# Neural-network predictions for possibly hypothetical materials (not first-principles results)

NiTi(YO3)2 (R-3) was studied in ML-HSE06, on the structure from r2SCAN+U, of the electrons alone, at long wavelengths, where its birefringence δ equals 0.085.